A fitted model's guesses for real and hypothetical materials (not simulated directly):

NiY(001) surface (#62) by ML-r²SCAN -> E_vac − EF 3.0 eV
NiBa(151) surface (#63) by ML-r2SCAN+rVV10 -> E_vac − EF 2.2 eV
ordered ScS0.5Te0.5(10-10) surface (#194) by ML-r2SCAN+rVV10 -> E_vac − EF 3.5 eV
RuSr3O5(310) surface (#127) by ML-r²SCAN -> E_vac − EF 2.6 eV
ZrTb3S6(010) surface (#58) by ML-LDA -> E_vac − EF 4.5 eV
V2TiC3(112) surface (#139) by ML-r²SCAN -> E_vac − EF 4.1 eV
Mo2P(001) surface (#70) by ML-r²SCAN -> E_vac − EF 4.5 eV
La3CSe2(111) surface (#15) by ML-r²SCAN -> E_vac − EF 2.4 eV
Pd4GeAs (Pnma), (001) surface by ML-r²SCAN -> E_vac − EF 4.7 eV
CoGd5Te4(310) surface (#87) by ML-r2SCAN+rVV10 -> E_vac − EF 3.3 eV
Zn4Zr9B(10-10) surface (#194) by ML-r²SCAN -> E_vac − EF 3.9 eV
Ho2Th (Immm), (010) surface by ML-r²SCAN -> E_vac − EF 3.3 eV
Cu10GaTl2Li5Si3(001) surface (#123) by ML-r²SCAN -> E_vac − EF 3.7 eV
Al2IrGe(131) surface (#63) by ML-r²SCAN -> E_vac − EF 4.5 eV
CrLaC2(010) surface (#38) by ML-r²SCAN -> E_vac − EF 2.7 eV
Zr3Ru4Bi (R-3m), (10-11) surface by ML-r²SCAN -> E_vac − EF 3.7 eV
Pt4Ag3GaZnMn3(20-1) surface (#2) by ML-r2SCAN+rVV10 -> E_vac − EF 4.6 eV
Zr8Co2C (C2/m), (010) surface by ML-r²SCAN -> E_vac − EF 3.6 eV
Ti8BN7 (Fm-3m), (110) surface by ML-r²SCAN -> E_vac − EF 3.1 eV
Ti3SbN(111) surface (#221) by ML-r²SCAN -> E_vac − EF 4.3 eV
MnAu6Sn (P4/mmm), (112) surface by ML-r²SCAN -> E_vac − EF 4.8 eV
TaNb2VTe8 (R3m), (01-15) surface by ML-r2SCAN+rVV10 -> E_vac − EF 4.9 eV
SnY3N2(10-16) surface (#194) by ML-r²SCAN -> E_vac − EF 3.0 eV
Nb2MoS6(0001) surface (#162) by ML-rev-vdW-DF2 -> E_vac − EF 5.8 eV